Neural-network predictions (not simulated directly).

Y2Ge2O7 [C2/m] by ML-HSE06 hybrid DFT -> electronic contribution to the dielectric constant 3.1
TeSe3 bilayer by ML-r2SCAN+rVV10 (remark: this method failed a lab check) -> W_sep 0.32 J/m^2
tetragonal Ba2ZrO4 (001) deposited on rhombohedral LaCuO2 (01-12) by ML-r2SCAN+rVV10 with HSE06 band edges -> hole barrier from Ba2ZrO4 into LaCuO2 -0.7 eV
amorphous Si87Ti13 oxide by ML-HSE06 hybrid DFT (remark: a learned potential made the glass) -> predicted bandgap with tail states 5.4 eV
YCu5 contact to BeTe (001) by ML-r2SCAN meta-GGA -> areal energy density of the interface 0.1 J/m^2
tetragonal Pt4CsGe3 [P4/mmm] by ML-r2SCAN meta-GGA -> electron-phonon resistivity at 300 K 35 micro-ohm cm
ruthenium containing dissolved indium at 700 kelvin by ML-r2SCAN meta-GGA -> segregation free energy at grain boundaries (ΔF_seg) -0.7 eV
1L HfS2 in contact with Sn (100) by ML-r2SCAN+rVV10 -> energy per unit area to separate the interface into unrelaxed slabs 0.4 J/m^2
La2CuInSe5 [Pnma] by ML-r2SCAN meta-GGA -> average LTC at 300 K excluding isotope scattering, from r2SCAN Boltzmann transport calculations 0.9 W/(m·K)
platinum containing dissolved magnesium at 800 kelvin by ML-r2SCAN meta-GGA -> segregation free energy at grain boundaries (ΔF_seg) 0.1 eV
melt-quenched amorphous arsenic-sulfur (27 at.% As and 73 at.% S) by ML-r2SCAN+D3 (remark: a learned potential made the glass) -> predicted band gap E_g excluding band-tail states 2.2 eV
BAlSe3 [Cc] by ML-r2SCAN+rVV10 -> modulus of elasticity in shear 32 GPa